The numbers that follow are not calculations or measurements: all are machine-learned estimates of what the specified method would give. Some random noise has been added.

Our surrogate HSE06 estimate of the pairing energy (isolated neutral defects minus neutral pair, positive if bound) for a single F atom replacing Si and a substitutional Hf atom on neighbouring sites in Si (Fd-3m) is 2.7 eV.
Question: For a layer of Ni(111) on a substrate of rutile-type SnO2(110) with N impurities at 7.0e14 cm⁻² sandwiched between them (remark: this method failed a lab check: a work of adhesion's change between two substrates), what is the work of separation in surrogate r2SCAN+rVV10? Answer: 1.53 J/m².
At the surrogate r2SCAN level, the relaxed adhesion energy (work per area to split the interface, minimized over which surface keeps the impurity) for the Ru(0001)/CaF2(111) (fluorite structure) junction incorporating 7.9 atoms/nm² of S (remark: not checked against measurements) is 0.15 J/m2.
Surrogate HSE06 predicts the complex binding energy (sum of the two neutral formation energies minus that of the neutral pair) for one Cr atom in an interstitial position next to a single B atom replacing Si in SiGe to be 1.6 eV.
For the pair binding energy (energy of the isolated neutral defects minus that of the neutral pair) for a defect pair in silicon with an extra Zr atom between lattice sites next to the Pt_i defect, the surrogate HSE06 value is about 1.0 eV.
For Cu at an interstitial site attached to a single GaV defect in germanium (remark: all defects neutral), surrogate HSE06 gives the interstitial-to-cluster binding energy as 3.3 eV.
